Machine-learning estimates for possibly hypothetical materials (not simulated directly).

When the B$_{0.6}$In$_{0.4}$O$_{1.5}$/single-layer WSe$_2$ heterojunction is calculated with ML-r2SCAN with hybrid band edges (remark: a learned potential made the glass; this method failed a lab check), the electron barrier is -0.2 eV. When the Sr$_{0.6}$La$_{0.4}$O$_{0.87}$N$_{0.22}$/4H-SiC heterojunction is calculated with ML-r2SCAN with hybrid band edges (remark: a learned potential made the glass; this method failed a lab check), the electron barrier is -0.7 eV. When amorphous Al0.9Ho0.1O1.29N0.14 on 4H-SiC is calculated with ML-r2SCAN with hybrid band edges (remark: a learned potential made the glass; this method failed a lab check; 4f levels left out), the electron barrier is 0.8 eV. When the Ta$_{0.8}$Sm$_{0.2}$O$_{2.3}$/4H-SiC heterojunction is calculated with ML-r2SCAN with hybrid band edges (remark: a learned potential made the glass; this method failed a lab check; 4f levels left out), the electron barrier is 0.3 eV. We ran ML-r2SCAN with hybrid band edges on the BN$_{0.14}$O$_{1.29}$/Si$_3$Ge heterojunction (remark: a learned potential made the glass; this method failed a lab check) and found that its electron barrier is 3.8 eV. When the Ge$_{0.4}$Zr$_{0.6}$O$_2$/GaN heterojunction is calculated with ML-r2SCAN with hybrid band edges (remark: a learned potential made the glass; this method failed a lab check), the electron barrier is 1.6 eV. When the Si$_{0.8}$Nd$_{0.2}$O$_{1.9}$/4H-SiC heterojunction is calculated with ML-r2SCAN with hybrid band edges (remark: a learned potential made the glass; this method failed a lab check; 4f levels left out), the electron barrier is 2.4 eV. We ran ML-r2SCAN with hybrid band edges on amorphous La0.9Be0.1O1.45 on InAlAs2 (remark: a learned potential made the glass; this method failed a lab check) and found that its electron barrier is 1.9 eV.